Output of a DFT surrogate for real and hypothetical materials

With ML-r2SCAN, we obtain for a hexagonal GeO(10-10) slab (P63mc, hexagonal) (from the bulk band edges) a VBM depth below vacuum of 4.98 eV.